Machine-learning estimates, not calculations

When Fm-3m TiC(100) on Pm-3m YPt3(100) is calculated with ML-estimated r2SCAN+rVV10, the work of separation is 3.22 J/m². We ran ML-estimated r2SCAN+rVV10 on a Nb2GaC(0001)/NaF(100) stack (remark: this method failed a lab check: work of separation) and found that its work of separation is 0.38 J/m². When a Bi2O2Se(103)/Nd2S3(101) stack is calculated with ML-estimated r2SCAN+rVV10, the work of separation is 0.79 J/m². When a RhTe(10-11)/MgAu(100) stack is calculated with ML-estimated r2SCAN+rVV10, the work of separation is 2.46 J/m². We ran ML-estimated r2SCAN+rVV10 on Sc(0001) on a B-terminated W2B(001) substrate (remark: this method has passed no lab check, and failed one on pairs that react) and found that its work of separation is 4.21 J/m². We ran ML-estimated r2SCAN+rVV10 on a NbP(101)/In4Sn3O12(100) stack (remark: this method failed a lab check: work of separation) and found that its work of separation is 2.07 J/m². When an YGa2(0001)/PrHg(111) stack is calculated with ML-estimated r2SCAN+rVV10, the work of separation is 2.18 J/m². When a HgF2(110)/MoO3(100) stack is calculated with ML-estimated r2SCAN+rVV10, the work of separation is 0.2 J/m². We ran ML-estimated r2SCAN+rVV10 on Pbcn Mo2C(111) on P63/mmc Zn(0001) and found that its work of separation is 2.88 J/m². We ran ML-estimated r2SCAN+rVV10 on CuAu(101) on LiAlO2(100) (γ-LiAlO2 structure) (remark: this method failed a lab check: a work of adhesion's change between two substrates) and found that its work of separation is 0.54 J/m². We ran ML-estimated r2SCAN+rVV10 on F-43m AlAs(100) on I-42d MgSiAs2(001) and found that its work of separation is 2.05 J/m². We ran ML-estimated r2SCAN+rVV10 on a KLaTe2(0001)/SnO2(100) stack and found that its work of separation is 0.42 J/m².